a-Al38.7Si4.8O34.5N22.1; ML-r²SCAN (remark: a learned potential made the glass); ε_s 9.1
a-SiC1.325N0.175 (density 2.310 g/cm³); ML-r²SCAN+rVV10 (remark: a learned potential made the glass); modulus of elasticity in tension 185 GPa
Cr4Ge4AsP3O4 (P1); ML-GW (G0W0 from HSE06); predicted E_gap 0.64 eV
(0001) Y3Ni8Ag surface (#160); ML-r²SCAN; vacuum work function 3.54 eV
monolayer GaS on Mg(10-10); ML-r²SCAN+rVV10 with HSE06 band edges (remark: this method failed a lab check); φ_Bn 0.35 eV
(130) PdZnAu surface (#63); an ML model of the study of adsorption in HSE06+D4 (starting from r²SCAN's structures); C adsorption energy (HSE06+D4) 4.09 eV
Sr2Hf3Te2 (#139); ML-HSE; predicted E_gap 0.00 eV
CuGa3O6 (#53); ML-r²SCAN; average electron effective mass 3.6 m_0